Values estimated by a neural network for possibly hypothetical materials.

At the ML-DFT-r2SCAN level, Ca$_2$CuF$_7$ (C2/c, No. 15) shows an electronic part of the relative permittivity (ε$_{el}$) of 2.74.
According to ML-r2SCAN and HSE06, Ca$_2$PdF$_8$ (C2/m, No. 12) has an electronic part of the relative permittivity (ε$_{el}$) of 2.43.
According to ML-DFT-r2SCAN, Sr$_3$Zr$_2$O$_7$ (I4/mmm, No. 139) has an electronic dielectric permittivity ε$_{el}$ (r2SCAN meta-GGA) of 3.99.
At the ML-HSE06, on the structure from r2SCAN+U level, SrBiFeGeO$_6$ (P2$_1$, No. 4) shows an electronic part of the relative permittivity (ε$_{el}$) of 5.05.
At the ML-DFT-HSE06 level, AlVO(BO$_3$) (P2$_1$/c, No. 14) shows an electronic part of the relative permittivity (ε$_{el}$) of 3.38.
According to ML-DFT-r2SCAN, BaCa4ZnTe2O4 (P1) has an electronic dielectric permittivity ε$_{el}$ (r2SCAN meta-GGA) of 4.81.
According to ML-HSE06, on the structure from r2SCAN, Ca$_6$ZrSe$_8$ (Fm$\bar{3}$m, No. 225) has an electronic contribution to the relative permittivity at the HSE06 level of 5.18.
At the ML-PBE0 level, Li$_5$NAt$_2$ (Immm, No. 71) shows an electronic part of the relative permittivity (ε$_{el}$) of 4.10.
At the ML-DFT-HSE06 level, C12H12BBrCdN8 (P4/n) shows an electronic part of the relative permittivity (ε$_{el}$) of 2.66.
At the ML-DFT-r2SCAN level, RbTiO$_3$ (P$\bar{1}$, No. 2) shows an electronic dielectric permittivity ε$_{el}$ (r2SCAN meta-GGA) of 3.14.
According to ML-DFT-r2SCAN, Bi3SbS6 (C2/m) has an electronic dielectric permittivity ε$_{el}$ (r2SCAN meta-GGA) of 11.8.
According to ML-r2SCAN and HSE06, Sr$_2$ZnTi$_2$O$_7$ (P$\bar{4}$2$_1$m, No. 113) has an electronic part of the relative permittivity (ε$_{el}$) of 3.41.
At the ML-HSE06, on the structure from r2SCAN+U level, C$_9$H$_{11}$NO$_6$S (P$\bar{1}$, No. 2) shows an electronic part of the relative permittivity (ε$_{el}$) of 2.70.
According to ML-DFT-HSE06, MnThBr$_6$ (P$\bar{3}$1m, No. 162) has an electronic part of the relative permittivity (ε$_{el}$) of 3.52.
According to ML-DFT-r2SCAN, KLi$_5$(O$_2$)$_3$ (Fmm2, No. 42) has an electronic dielectric permittivity ε$_{el}$ (r2SCAN meta-GGA) of 2.62.
At the ML-DFT-HSE06 level, Rb$_4$Sc$_2$S$_5$ (Cc, No. 9) shows an electronic part of the relative permittivity (ε$_{el}$) of 3.39.